Output of a DFT surrogate (not calculations).

With ML-r2SCAN+rVV10 with HSE06 band edges, we obtain for an AlGaAs2 (100) [zincblende (110)]/Ge (100) junction a valence band lineup (AlGaAs2 measured from Ge) of -0.89 eV.